Estimates, from a fitted model

ML-estimated thermal conductivity k [W m⁻¹ K⁻¹]:
Ti0.8559Ge0.151O2 = 3.67
samarium iron oxide Sm3Fe5O12 = 4.81
Ti2Bi2Se5.25O1.75 (Fd-3m) = 0.77
LaIr2Mn intermetallic = 7.6
indium copper selenide In1.63Cu0.37Se2.01 = 2.12
cadmium tin antimonide CdSnSb2 = 3.41
calcium strontium fluoride Ca0.3Sr0.7F2 = 3.68
cerium potassium lanthanum sulfide Ce2K3La3S9 = 1.29
zirconium tungsten carbide Zr0.17W0.83C = 34.8
AgI0.98F0.02 = 0.224
Ca2.88Fe0.09Mn0.03Al1.95Y0.05Si3O12 = 6.6
LiCaBi intermetallic = 2.63
copper telluride CuTe5 = 7.0
Sc1.92Tm0.08Pd12Ge7 = 8.0
BrCl (Cmcm) = 1.25
strontium hafnium oxide Sr4Hf3O10 = 3.09
bismuth dysprosium selenide BiDySe3 = 0.73
YbMg1.9Zn0.1Sb2 = 2.28
Nd3SbS3O4 = 1.34
lutetium iron oxide Lu3Fe5O12 = 5.8
gallium iron oxide Ga7FeO12 (P-1) = 7.1
RbSmCdTeS2 = 0.93
barium gallium oxide BaGa2O4 = 3.67
Fe0.744B0.186O (Fm-3m) = 3.31